Estimates from a network trained on simulations for real and hypothetical materials (not calculations):

[ML-DFT (r2SCAN)] Mo in Im3̄m, dilute Al impurity: ΔH_sol (elemental solute reference) = -0.65 eV
[ML-r2SCAN+rVV10] Pt(111) on Mo₂N(100) (remark: this method failed a lab check): work of separation (WoS) = 4.07 J/m2
[ML-DFT (r2SCAN)] Ga₃AlCa₂(001) surface in Cm: surface energy per unit area = 0.81 J/m2
[ML-HSE06 + spin-orbit coupling] junction between In₀.₃₇₅Al₀.₃₇₅Ga₀.₂₅As and Zn₀.₄₃₇₅Cd₀.₀₆₂₅Mg₀.₅S₀.₂₅Se₀.₅Te₀.₂₅ on InP(001) (remark: this method failed a lab check): valence band offset Ev(In₀.₃₇₅Al₀.₃₇₅Ga₀.₂₅As) − Ev(Zn₀.₄₃₇₅Cd₀.₀₆₂₅Mg₀.₅S₀.₂₅Se₀.₅Te₀.₂₅) = 0.77 eV
[ML-r2SCAN+rVV10] AlBaSb₄AsO₁₅(112̄0) surface in R3: surface energy per unit area = 1.49 J/m2
[ML-r2SCAN+rVV10] AuLaSb₂(101) surface in P4/nmm: surface energy per unit area = 0.92 J/m2
[an ML model of a learned potential] glassy AlSiOx (Al:Si = 64:36): mass density ρm = 2.63 g/cm³
[ML-hybrid DFT (HSE06)] MgAg₆Br₈ in Fm3̄m: estimated Eg = 2.29 eV